* Ba₂VWO₆ [C2/m]: ML-r2SCAN+U predicted direct band gap deformation potential ∂E_g,dir/∂ln V 2.28 eV
* LiBaCrF6 [P-31c]: ML-r2SCAN+U predicted direct band gap deformation potential ∂E_g,dir/∂ln V -0.78 eV
* Ti₂Rh₂InSb [I-42d]: ML-r²SCAN predicted direct band gap deformation potential ∂E_g,dir/∂ln V -0.50 eV
* HgMg₂Te₂Se [Cmc2₁]: ML-r2SCAN+rVV10 predicted direct band gap deformation potential ∂E_g,dir/∂ln V -3.23 eV
* Ni₂SnO₄ [Cmc2₁]: ML-r²SCAN predicted direct band gap deformation potential ∂E_g,dir/∂ln V -2.04 eV
* NaTa₃O₅ [P321]: ML-r²SCAN predicted direct band gap deformation potential ∂E_g,dir/∂ln V -1.22 eV
* Ac₃ScAl₂O₉ [P-3m1]: ML-r²SCAN predicted direct band gap deformation potential ∂E_g,dir/∂ln V -0.58 eV
* GeSeO₄ [Cmcm]: ML-r2SCAN+U predicted direct band gap deformation potential ∂E_g,dir/∂ln V -5.04 eV
* BiSi2 [C2/m]: ML-r²SCAN predicted direct band gap deformation potential ∂E_g,dir/∂ln V 1.05 eV
* RbDyO₂ [R-3m]: ML-r²SCAN (remark: 4f levels left out) predicted direct band gap deformation potential ∂E_g,dir/∂ln V -0.42 eV
* Sm₃WO₆(GaO₃) [Pnma]: ML-r²SCAN (remark: 4f levels left out) predicted direct band gap deformation potential ∂E_g,dir/∂ln V -0.48 eV
* AcEu₃H₁₂C₄N₄O₂₈ [P2₁/m]: ML-r2SCAN+rVV10 predicted direct band gap deformation potential ∂E_g,dir/∂ln V -1.13 eV
* Hf₂Ni₂AlSb [I-42d]: ML-r2SCAN+rVV10 predicted direct band gap deformation potential ∂E_g,dir/∂ln V -0.68 eV
* Ba3Sm(BO3)3 [R-3]: ML-r²SCAN (remark: 4f levels left out) predicted direct band gap deformation potential ∂E_g,dir/∂ln V -4.31 eV
* AlFe₂Te₃O₁₀ [Pc]: ML-r2SCAN+U predicted direct band gap deformation potential ∂E_g,dir/∂ln V 0.70 eV
* NiMo(SO₄)(OH)₂ [P2₁/m]: ML-r2SCAN+rVV10 predicted direct band gap deformation potential ∂E_g,dir/∂ln V 1.03 eV
* TlMnAlO₅ [Pbam]: ML-r2SCAN+U predicted direct band gap deformation potential ∂E_g,dir/∂ln V -4.45 eV
* MgV4O8F4 [P1]: ML-r2SCAN+U predicted direct band gap deformation potential ∂E_g,dir/∂ln V 0.89 eV
* Rb₄RuF₆ [R-3c]: ML-r²SCAN predicted direct band gap deformation potential ∂E_g,dir/∂ln V -1.68 eV
* NbSeN [P1]: ML-r²SCAN predicted direct band gap deformation potential ∂E_g,dir/∂ln V 1.16 eV
* Mg2ZrFeO6 [C2/m]: ML-r²SCAN predicted direct band gap deformation potential ∂E_g,dir/∂ln V -0.16 eV
* LiCaCrI₆ [P-31c]: ML-r2SCAN+U predicted direct band gap deformation potential ∂E_g,dir/∂ln V 0.20 eV
* C₅H₆N₂O₂Se [P-1]: ML-r2SCAN+rVV10 predicted direct band gap deformation potential ∂E_g,dir/∂ln V 1.65 eV
* ZnAlNOF6 [Imma]: ML-r2SCAN+rVV10 predicted direct band gap deformation potential ∂E_g,dir/∂ln V 0.41 eV
* AcNbO₄ [P2/c]: ML-r2SCAN+rVV10 predicted direct band gap deformation potential ∂E_g,dir/∂ln V -0.66 eV
* CdHfTeO₆ [P-31c]: ML-r²SCAN predicted direct band gap deformation potential ∂E_g,dir/∂ln V -4.72 eV
* Ba2CaCr2O6 [I4/mmm]: ML-r2SCAN+U predicted direct band gap deformation potential ∂E_g,dir/∂ln V 1.08 eV
* Ga₄TcSe₈ [C2/m]: ML-r2SCAN+U predicted direct band gap deformation potential ∂E_g,dir/∂ln V 0.23 eV
* Sr15Ga2Ni3Ir5O30 [R-3c]: ML-r2SCAN+U predicted direct band gap deformation potential ∂E_g,dir/∂ln V -0.01 eV
* Mn₄SiO₄(TeO₃)Cl₂ [P2₁/m]: ML-r2SCAN+U predicted direct band gap deformation potential ∂E_g,dir/∂ln V 4.12 eV
* silver hexafluorosilicate [P2₁/c]: ML-r²SCAN predicted direct band gap deformation potential ∂E_g,dir/∂ln V -0.02 eV
* Ti₄Bi₁₀S₆O₁₇ [P-1]: ML-r2SCAN+rVV10 predicted direct band gap deformation potential ∂E_g,dir/∂ln V 1.22 eV